Within ML-DFT (r2SCAN), Ti₅Ge₄ (Pnma) is found to have a vibrational free energy (1000 K) of -324 meV/atom.
La₅Ge₄ (P2₁/c) was studied in ML-DFT (r2SCAN), where its vibrational free energy (1000 K) equals -507 meV/atom.
Gd₂Si (I4/mcm) was studied in ML-DFT (r2SCAN), where its vibrational free energy (1000 K) equals -452 meV/atom.
Tb(OH)2Cl (Pnma) was studied in ML-r2SCAN+rVV10, where its vibrational free energy (1000 K) equals -121 meV/atom.
Ti₇VN₈ (Fm3̄m) was studied in ML-DFT (r2SCAN), where its vibrational free energy (1000 K) equals -166 meV/atom.
Within ML-DFT (r2SCAN), Y₃ScRu₄O₁₄ (R3̄m) is found to have a vibrational free energy (1000 K) of -210 meV/atom.
Within ML-r2SCAN+rVV10, AlSb (Cmcm) is found to have a vibrational free energy (1000 K) of -418 meV/atom.
Ca2GeTe3 (Cmc21) was studied in ML-r2SCAN+rVV10, where its vibrational free energy (1000 K) equals -495 meV/atom.
YSi₂Sb₃Te₃ (P2₁) was studied in ML-r2SCAN+rVV10, where its vibrational free energy (1000 K) equals -455 meV/atom.
Within ML-DFT (r2SCAN), W₅Si₃ (P6₃/mcm) is found to have a vibrational free energy (1000 K) of -336 meV/atom.
Within ML-DFT (r2SCAN), RuGa₃As₂ (P1) is found to have a vibrational free energy (1000 K) of -390 meV/atom.
Within ML-DFT (r2SCAN), CuAlBPN4 (I-4) is found to have a vibrational free energy (1000 K) of -82 meV/atom.
Co₃MnO₄ (P4̄3m) was studied in ML-DFT (r2SCAN), where its vibrational free energy (1000 K) equals -244 meV/atom.
Within ML-DFT (r2SCAN), BaSr₁₄Ga₇Bi₇S₃₇ (P1) is found to have a vibrational free energy (1000 K) of -406 meV/atom.
Hf₂CPd (R3̄m) was studied in ML-DFT (r2SCAN), where its vibrational free energy (1000 K) equals -368 meV/atom.
Sr₂BiAlS₅ (Cmc2₁) was studied in ML-DFT (r2SCAN), where its vibrational free energy (1000 K) equals -384 meV/atom.